Estimated by a model fitted to DFT

Calculations on Zn on Si's site next to interstitial Be in diamond cubic Si (Fd-3m) with surrogate HSE06 yield a binding energy (isolated defects minus complex) for E_F at the VBM of 1.35 eV.
Calculations on the complex formed by boron replacing tungsten and barium replacing tungsten in 2H-WSe₂ with ML-predicted HSE06 (remark: shallow levels aren't counted) yield a trap depth E_c − E_t (0/+1) of 1.36 eV.